Calculated results with some random noise added

crystal	symmetry	system	theory	remark	result
4H-SiC	P63mc	P_Si-C_i pair	approximate HSE06	-	transition level above valence band (+2/+1) 0.34 eV
monoclinic HfO2	P21/c	Sr on Hf's site next to interstitial H	approximate HSE06	-	binding energy (positive if they attract) (Sr_Hf(-2) + H_i(+1) → Sr_Hf–H_i(-1)) 0.87 eV
alpha-GaN	-	nearest-neighbour pair of an empty Ga lattice site and Cd substituting for Ga	approximate HSE06	Cd_Ga–v_Ga(0) can rearrange into a lower defect; the host may rearrange around Cd_Ga–v_Ga(0); Cd_Ga–v_Ga can rearrange into a lower defect	fixed-charge binding energy (q = 0) 0.7 eV
diamond cubic Si	-	O_i defect and Sb occupying one Si site on neighbouring sites	approximate HSE06	-	binding energy (positive if they attract) (Fermi level at the valence band's top) 0.12 eV
alpha-quartz SiO2	P3221	one Mg atom in place of a host Si atom with the F-on-O substitution as its nearest neighbour	approximate HSE06	-	binding energy (positive if they attract) (F_O(+1) + Mg_Si(-1) → F_O–Mg_Si(0)) 3.47 eV